Estimates, from a fitted model

Columns: ML-estimated refractive index; ML-estimated average atomic volume [Å^3]; ML-estimated band gap [electronvolts]; ML-estimated optical dielectric constant; ML-estimated enthalpy of formation ΔH_f [eV per atom]
MgCl$_{2}$O$_{6}$ (space group P2$_{1}$/c) is 1.55 14.1 7.8 2.5 -0.68
AgH$_{6}$O$_{7}$Cl is 1.53 10.0 4.8 2.5 -0.54
cesium dibromoiodate(I) (CsIBr$_{2}$) is 1.84 39 2.5 3.6 -1.2
Ca$_{3}$MgSi$_{2}$ClO$_{6}$ is 1.68 14.3 6.2 2.9 -3.2
LiHg4SbO7 is 2.27 14.0 2.3 4.9 -1.0
BiOBr$_{0.9}$I$_{0.1}$ is 2.51 21 2.3 6.5 -1.2
FeNa4(BrO)2 (space group C2/m) is 1.70 19.4 2.7 2.9 -1.7
Tl$_{2.1}$Ba$_{2}$Cu$_{0.9}$O$_{6}$ is 2.50 16.0 1.4 6.1 -1.6
Pb$_{0.591}$Cd$_{0.277}$Sr$_{0.0528}$Ba$_{0.0792}$F$_{2}$ is 1.71 15.8 5.3 2.9 -2.6
Zn2GeNa2S5 is 2.11 22 3.2 4.4 -1.0
Sc$_{0.04}$Al$_{0.0005}$Fe$_{0.0095}$Co$_{0.98}$Sn$_{0.97}$B$_{2}$O$_{6}$ is 1.87 9.6 3.4 3.4 -2.2
Fe$_{0.7}$Mg$_{0.2}$Mn$_{0.1}$OSH$_{2}$ is 1.95 12.2 2.6 3.8 -1.0
LiTbSi2O6 is 1.70 11.7 7.2 2.9 -3.3
CdCu$_{2}$I$_{4}$ (space group I$\bar{4}$2m) is 2.27 33 2.8 4.7 -0.52
Cs$_{2}$HfO$_{13}$V$_{4}$ (space group P$\bar{1}$) is 1.89 17.8 2.8 3.5 -2.6
Mn0.978Fe0.016Mg0.0054Ni0.0006CO3 is 1.77 10.3 4.7 3.1 -1.8
tristrontium dinitride (Sr$_{3}$N$_{2}$) (space group Ia$\bar{3}$) is 2.58 23 1.0 5.7 -0.69
Mn(HS)2 is 2.07 16.3 3.3 4.4 -0.53
Rb$_{6}$Se$_{2}$ClO$_{8}$F is 1.52 21 5.2 2.3 -1.8
Cs$_{2}$CuMo$_{2}$H$_{12}$O$_{14}$ is 1.65 12.3 2.9 2.7 -1.4
Tl$_{2}$FeH$_{12}$S$_{2}$O$_{14}$ is 1.62 11.1 3.3 2.7 -1.2
K2Ba2S3O12 is 1.59 15.0 7.7 2.6 -2.4
Rb3EuV2O8 is 1.77 17.5 2.8 3.2 -2.7
Sr$_{2}$CCl$_{2}$O$_{3}$ (space group P4/mbm) is 1.66 17.4 6.1 2.8 -2.6